## Ca3AlP3 (Pnma), Li on the Ca site, Δμ at the growth limit of lowest defect ΔHf
ML-r2SCAN with HSE06 band edges results
remark: further charges may be stable
formation energy in the +1 charge state with the Fermi level at the valence band maximum: 1.50 eV

## Co2LaCu2Ge2 (R-3m)
ML-r2SCAN+rVV10 results
volume per atom: 15.9 Å^3/atom

## BeSiSb2 (I-42d)
ML-r2SCAN+rVV10 and r2SCAN results
maximum k_t²: 0.09 %

## Mg2TaGaPbO8 (Cm)
ML-r2SCAN results
ionic contribution to the dielectric constant: 14.1

## Ca3Mg2Ti5Ni5Sn10 (P4/nmm), neutral Ca-site vacancy, under calcium-rich conditions
ML-r2SCAN results
formation energy without structural relaxation: 2.90 eV

## Am2TcPd (P3)
ML-r2SCAN results
volume per atom: 22.2 Å^3/atom

## TmAu(110) (Pm-3m) on a B6O(0001) (R-3m) substrate, fit 3
ML-r2SCAN+rVV10 results
shortest interatomic distance across the interface: 2.26 Å

## Sc2FeCu9 (P4/mmm)
ML-r2SCAN results
Fermi-surface rms average of vF: 3.78 ×10⁵ m/s

## C15H6CuN7O (Pmn21)
ML-r2SCAN+rVV10 results
effective hole mass along the crystallographic c axis: 6.3 m₀

## Na8CaIr7O28 (I4mm)
ML-r2SCAN results
ωp,min: 0.44 eV

## amorphous C48Ta43Y9 oxide
ML-r2SCAN with HSE06's shift results
remark: a learned potential made the glass; this method failed a lab check
refractive index at a wavelength of 633 nm: 1.861

## Ni5PPo12 (C2/m)
ML-r2SCAN+rVV10 results
ρ_calc: 10.1 g/cm^3

## BiSbTeO6 (P-31c)
ML-r2SCAN shifted to the HSE06 gap results
direct-transition absorption onset at α = 10 × 10⁴ cm⁻¹: 2.93 eV

## CaAuMnAl2 (I-4m2)
ML-r2SCAN results
ρ_calc: 5.80 g/cm^3

## Ti2Sn3O10 (Cmm2), N on O's site
ML-r2SCAN, against HSE06's band edges results
distance of the deepest charge transition level from the closer band edge: 1.45 eV

## Co4Os (I4/m)
ML-r2SCAN results
average acoustic velocity: 3.31 km/s

## C28H29NO5 (C2/c)
ML-r2SCAN+rVV10 results
valence band DOS mass: 10.1 m₀

## BaNi3Sb2 (C2/m)
ML-r2SCAN results
fraction of incident sunlight absorbed by an opaque specimen: 48.6 %

## V4AlSb3 (P6_3/mmc), neutral Sb-site vacancy, under antimony-rich conditions
ML-r2SCAN results
change in total magnetization: 0.79 μ_B

## MgZn8GeF20 (C2/m)
ML-HSE06 results
ρ_calc: 4.61 g/cm^3

## indium(III) chloride (R-3)
ML-r2SCAN+U+rVV10 shifted to the HSE06 gap results
direct-transition absorption onset at α = 1 × 10⁴ cm⁻¹: 5.00 eV

## Sc6ZrAs2Se3 (C2/m)
ML-r2SCAN+rVV10 results
reflectance at the local minimum of the reflection spectrum: 28.9 %

## RbCuCl3 (P21/c)
ML-r2SCAN+rVV10 results
phonon contribution to the Helmholtz free energy (T = 100 K): 19.0 meV/atom

## InI7 (P2/m)
ML-r2SCAN+rVV10 results
zero-point energy: 14.2 meV/atom